# Values estimated by a neural network

ML-r2SCAN+rVV10 run on Cu1 Se3 Te1 Tl1 (No. 63) finished: ΔEf = -0.15 eV atom⁻¹
ML-r²SCAN run on Ni1 Pd3 S4 (No. 84) finished: effective hole mass = 1.36 mₑ